Surrogate-model predictions

| compound | case | functional | migration barrier [eV] |
|---|---|---|---|
| ordered zincblende Si<sub>0.5</sub>Ge<sub>0.5</sub> | interstitial Ta (Ta<sub>i</sub>) diffusion, charge state +3 | ML-estimated hybrid DFT (HSE06) | 1.86 |